Estimates from a network trained on simulations for known or invented materials (not calculations):

According to ML-r2SCAN+rVV10, BiI3 (space group R-3) has a vibrational Helmholtz free energy at 200 K of -41 meV/atom.
According to ML-r2SCAN meta-GGA, Sr2GePtO6 (space group R-3) has a vibrational Helmholtz free energy at 200 K of 46 meV/atom.